Learned estimates of DFT results for possibly hypothetical materials

## barium zirconium oxide (BaZrO3) (Pm-3m), V_Ba migration, ion charge: 2, path: the easiest
ML-HSE06 on a learned potential's paths results
barrier height for migration: 4.22 eV

## niobium gallium carbide (Nb9Ga4C6) (P-31m), V_Ga migration, path: the easiest
ML-r2SCAN on a learned potential's paths results
barrier height for migration: 0.74 eV

## Y2Sb2Te3S3 (P2/m), Y migration by the vacancy mechanism, charge: 3, path: the easiest
ML-r2SCAN+rVV10 on a learned potential's paths results
barrier height for migration: 1.52 eV

## TiO2 (P-3m1), O migration by the vacancy mechanism, charge: -2, path: the easiest
ML-r2SCAN+U+rVV10 on a learned potential's paths results
barrier height for migration: 0.89 eV

## PtInBi intermetallic (F-43m), V_Pt migration, path: the easiest
ML-r2SCAN on a learned potential's paths results
barrier height for migration: 1.73 eV

## ZnSn3 (I4/mmm), Sn migration by the interstitial mechanism, path: the easiest
ML-r2SCAN on a learned potential's paths results
barrier height for migration: 0.04 eV

## lutetium indium chromium oxide (Lu6In5CrO18) (Cm), V_In migration, ion charge: 2, path: the easiest
ML-HSE06 on a learned potential's paths results
barrier height for migration: 2.02 eV

## Sn2Ni5Ge3O15 (C2), V_Ni migration, ion charge: 2, path: the easiest
ML-r2SCAN on a learned potential's paths results
barrier height for migration: 1.37 eV

## CuB2O4 (Pc), interstitial boron (B_i) diffusion, ion charge: 3, path: the easiest
ML-r2SCAN+U on a learned potential's paths results
barrier height for migration: 1.08 eV

## Ba5As3F (I4/mcm), interstitial fluorine (F_i) diffusion, ion charge: -1, path: the easiest
ML-HSE06 on a learned potential's paths results
barrier height for migration: 0.56 eV

## ZrNi3 (Pm-3m), Ni migration by the vacancy mechanism, path: the easiest
ML-r2SCAN on a learned potential's paths results
barrier height for migration: 1.44 eV

## KInS2 (I-42d), K migration by the vacancy mechanism, charge: 1, path: the easiest
ML-r2SCAN+rVV10 on a learned potential's paths results
barrier height for migration: 0.47 eV

## Au (P63/mmc), V_Au migration, path: the easiest
ML-r2SCAN on a learned potential's paths results
barrier height for migration: 0.50 eV

## Fe3CuMo intermetallic (Pm-3m), V_Mo migration, path: the easiest
ML-r2SCAN on a learned potential's paths results
barrier height for migration: 1.86 eV

## bismuth oxide (Bi2O3) (R-3m), V_O migration, ion charge: -2, path: the easiest
ML-r2SCAN+rVV10 on a learned potential's paths results
barrier height for migration: 0.60 eV

## Mg3IrPt2 intermetallic (Cmmm), V_Pt migration, path: the easiest
ML-r2SCAN on a learned potential's paths results
barrier height for migration: 2.40 eV

## magnesium palladium phosphide (MgPd5P) (P4/mmm), V_Mg migration, path: the easiest
ML-r2SCAN on a learned potential's paths results
barrier height for migration: 2.80 eV

## Mg5Al2 intermetallic (Ibam), V_Mg migration, path: the easiest
ML-r2SCAN on a learned potential's paths results
barrier height for migration: 0.42 eV

## GaAlSeS (R3m), Ga migration by the vacancy mechanism, charge: 1, path: the easiest
ML-r2SCAN on a learned potential's paths results
barrier height for migration: 1.10 eV

## NbGaSi22O48 (C2), V_Ga migration, ion charge: 3, path: the easiest
ML-HSE06 on a learned potential's paths results
barrier height for migration: 2.24 eV

## chromium rhodium nitride (Cr2RhN) (R3m), interstitial nitrogen (N_i) diffusion, path: the easiest
ML-r2SCAN on a learned potential's paths results
barrier height for migration: 1.68 eV

## niobium sulfide (NbS2) (Pa-3), V_S migration, path: the easiest
ML-HSE06 on a learned potential's paths results
barrier height for migration: 1.04 eV

## protactinium tantalum oxide (PaTaO5) (Pbcm), V_Ta migration, ion charge: 2, path: the easiest
ML-HSE06 on a learned potential's paths results
barrier height for migration: 2.91 eV

## Cd3BeSe4 (I-42m), Be migration by the interstitial mechanism, charge: 2, path: the easiest
ML-HSE06 on a learned potential's paths results
barrier height for migration: 1.04 eV